Values estimated by a neural network for possibly hypothetical materials (not calculations).

compound & symmetry & method & bulk modulus K [GPa] \\
\hline
W₃Tc₂Pd & #123 & ML-DFT (r2SCAN) & 299 \\
Ti₅V₄Zn & #166 & ML-DFT (r2SCAN) & 111 \\